# ML estimates for known or invented materials (not simulated directly)

glassy Zn0.54P0.46O1.69
functional: ML-r²SCAN+rVV10
remark: a learned potential made the glass
elastic modulus: 64 GPa

Mn6Ba2O13 (space group C2/m), interstitial barium diffusion, ion charge: 2, path: the easiest
functional: ML-HSE06 on a learned potential's paths
barrier height for migration: 2.04 eV

TiGe2 (space group Fddd), (012) facet
functional: ML-DFT-r2SCAN
surface energy per unit area: 1.38 J/m2

glassy aluminum boron oxynitride (B/(Al+B) = 0.39, N/(N+O) = 0.27)
functional: ML-r²SCAN with HSE06's shift
remark: a learned potential made the glass; this method failed a lab check
predicted Tauc-plot optical bandgap: 5.34 eV

SnYb (space group Pm-3m)
functional: ML-DFT-r2SCAN
plasma energy ħω_p: 4.89 eV

Bi6Zr3MoO18 (space group P1)
functional: ML-DFT-HSE06
predicted Eg: 3.28 eV

Ru(0001)/layered boron nitride-structured BN(0001) stack
functional: ML-r²SCAN+rVV10 with HSE06 band edges
electron barrier height: 2.90 eV

cubic SrZrO3(110)/tetragonal SrS2(112)
functional: ML-r²SCAN+rVV10
remark: this method failed a lab check
work of separation per unit area: 1.31 J/m2

Al7Ti5 (space group R-3c)
functional: ML-DFT-r2SCAN
shear modulus μ: 82 GPa

LaGa3 (space group P63/mmc)
functional: ML-r²SCAN+rVV10
formation energy: -0.63 eV per atom

ZrHfSb (space group Pm-3m), (210) facet
functional: ML-DFT-r2SCAN
surface energy per unit area: 1.36 J/m2

Hg3Ag2Ge3S6 (space group I-4m2)
functional: ML-r²SCAN+rVV10
formation energy: -0.19 eV per atom

In2SnSe (space group I-42d), neutral Se vacancy, Se-rich
functional: ML-r²SCAN+rVV10
E_form: 2.80 eV

glassy Zr0.91Ta0.09O2.04
functional: ML-r²SCAN+rVV10
remark: a learned potential made the glass
elastic modulus: 137 GPa

bcc Cr(100)/tetragonal Mn3Ga(100), coincidence cell 2
functional: ML-r²SCAN+rVV10
remark: this method failed a lab check
work of separation per unit area: 3.20 J/m2

ZnS1−xTex (x = 0.5625)–Zn0.875Mg0.125S0.3125Te0.6875 heterointerface, strained to InP (001)
functional: ML-HSE06 + spin-orbit coupling
remark: this method failed a lab check
conduction band offset Ec(Zn0.875Mg0.125S0.3125Te0.6875) − Ec(ZnS0.4375Te0.5625): -0.03 eV